SiO$_{2}$ (space group C2/c), silicon-site carbon by ML-HSE06 (remark: further charges may be stable) -> transition level above valence band (0/-1) 6.5 eV
Ru(10$\bar{1}$1)–1L-MoSSe (Se side down) interface by ML-r2SCAN+rVV10 with HSE06 band edges (remark: this method failed a lab check) -> electron barrier 1.0 eV